Estimates, from a fitted model

# ML-estimated energy gap [electron volts]; ML-estimated Young's modulus [GPa]; ML-estimated linear thermal expansion coefficient [×10⁻⁶ K⁻¹]
In$_{0.51}$Al$_{0.49}$Sb$_{0.7}$P$_{0.3}$ is 1.25 73 5.5
Cu$_{2}$Zn$_{0.89}$Mg$_{0.11}$SnS$_{4}$ is 1.51 76 9.2
In$_{8}$S$_{4}$Te$_{11}$ (space group C2/c, No. 15) is 1.19 34.2 13.9
KCe2BiS5 is 1.30 59 15.8
EuBr0.2Cl1.8 is 3.49 44.7 22.9
KLaS$_{1.98}$Se$_{0.02}$ is 3.74 60 15.9
GaC$_{0.0003}$N$_{0.9997}$ is 3.37 289 3.6
Al0.152Ga0.038Fe2.69O4 is 2.16 190 9.6
IrSnBaF$_{10}$ is 2.42 43.4 17.8
Sr3Cu2Cl2O4 is 1.45 112 16.8
K$_{2}$Rb$_{0.9}$Cs$_{0.1}$GdV$_{2}$O$_{8}$ is 3.56 60 19.4
Fe$_{2}$Si$_{0.58}$Sn$_{0.42}$Se$_{4}$ is 0.65 52 13.1
Re3S4Br is 1.79 38.1 19.2
Ir$_{2}$MnO$_{6}$ is 0.70 262 4.7
TiSbTe$_{3}$ is 0.18 54 15.3
Cd$_{0.16}$Ga$_{0.8}$Sb$_{0.84}$Te$_{0.2}$ is 0.77 70 7.2